Within ML-r²SCAN, Zr3B2Si4 (space group C2/m) is found to have an interband contribution to ε2 at 5 eV of 12.

Mo2 N2 Ti1 (space group Pnma) was studied in ML-r²SCAN, where its interband contribution to ε2 at 5 eV equals 11.

ZrCuIrAu (space group P42/mmc) was studied in ML-r²SCAN, where its interband contribution to ε2 at 5 eV equals 10.

Within ML-r²SCAN, La1 Mg2 Si2 (space group P4/nmm) is found to have an interband contribution to ε2 at 5 eV of 7.6.

B20 Ta11 Ti4 (space group Immm) was studied in ML-r²SCAN, where its interband contribution to ε2 at 5 eV equals 11.

Ge2 In1 Pd6 (space group Fmm2) was studied in ML-r²SCAN, where its interband contribution to ε2 at 5 eV equals 6.9.

Within ML-r²SCAN, Ir6 K2 Nb4 O23 Sn4 (space group P4/mmm) is found to have an interband contribution to ε2 at 5 eV of 4.6.

Within ML-r²SCAN, Ir2 Ni1 Rh12 V3 Zn2 (space group P4/mmm) is found to have an interband contribution to ε2 at 5 eV of 5.9.

Within ML-r²SCAN, La3 Mg4 Pd3 Si2 V3 (space group I4/mmm) is found to have an interband contribution to ε2 at 5 eV of 7.1.

Nb2In2CoAg4Ge (space group R3m) was studied in ML-r²SCAN, where its interband contribution to ε2 at 5 eV equals 8.0.

Hf2 P1 Pd1 Ti1 (space group P4/mmm) was studied in ML-r²SCAN, where its interband contribution to ε2 at 5 eV equals 9.

ScMnGeN (space group P63/mcm) was studied in ML-r²SCAN, where its interband contribution to ε2 at 5 eV equals 9.

Within ML-r²SCAN, Hf4Pd2SbAs (space group Pm) is found to have an interband contribution to ε2 at 5 eV of 11.

Mg6CuAg2 (space group P-3m1) was studied in ML-r²SCAN, where its interband contribution to ε2 at 5 eV equals 1.5.

Au6 S3 Sb1 Te2 (space group C2/m) was studied in ML-r2SCAN+rVV10, where its interband contribution to ε2 at 5 eV equals 7.2.

Within ML-r²SCAN, Ca3 Ir1 Sn3 (space group P4₂/nmc) is found to have an interband contribution to ε2 at 5 eV of 6.9.

Within ML-r²SCAN, Ge4 La2 Rh3 Zn1 (space group P4̄m2) is found to have an interband contribution to ε2 at 5 eV of 8.3.

CuAu4 (space group R-3m) was studied in ML-r²SCAN, where its interband contribution to ε2 at 5 eV equals 4.6.

Within ML-r²SCAN, Ti2AuIn (space group P4/mmm) is found to have an interband contribution to ε2 at 5 eV of 11.

Within ML-r²SCAN, Bi1 Pd8 Sr3 (space group C2/c) is found to have an interband contribution to ε2 at 5 eV of 5.3.

Within ML-r²SCAN, Ca3 Ir4 P4 (space group I4̄3m) is found to have an interband contribution to ε2 at 5 eV of 8.1.

Cu4 Th3 (space group Pm) was studied in ML-r²SCAN, where its interband contribution to ε2 at 5 eV equals 7.2.

Within ML-r²SCAN, B2 Pd8 S1 (space group Immm) is found to have an interband contribution to ε2 at 5 eV of 6.6.

Si1 Sn1 Sr1 (space group P6₃/mmc) was studied in ML-r²SCAN, where its interband contribution to ε2 at 5 eV equals 7.0.

Hf5 N9 Ru1 Sr3 (space group P4̄2m) was studied in ML-r²SCAN, where its interband contribution to ε2 at 5 eV equals 5.3.

Al4 Au2 La1 Pd1 (space group R3̄m) was studied in ML-r²SCAN, where its interband contribution to ε2 at 5 eV equals 7.0.

Within ML-r²SCAN, Mg2In3Sn3MoAu2 (space group I4/mmm) is found to have an interband contribution to ε2 at 5 eV of 4.7.

Bi1 In3 Si4 Sr2 (space group P4̄m2) was studied in ML-r²SCAN, where its interband contribution to ε2 at 5 eV equals 6.0.

Within ML-r²SCAN, ZrTiMo2 (space group P4/mmm) is found to have an interband contribution to ε2 at 5 eV of 14.

Within ML-r²SCAN, Fe3 Ga4 Sc1 (space group Pmm2) is found to have an interband contribution to ε2 at 5 eV of 10.

Within ML-r²SCAN, Co2 Sn1 Y1 (space group P6₃/mmc) is found to have an interband contribution to ε2 at 5 eV of 7.8.

Within ML-r2SCAN+rVV10, Al1 Cu2 Sc6 (space group Immm) is found to have an interband contribution to ε2 at 5 eV of 6.2.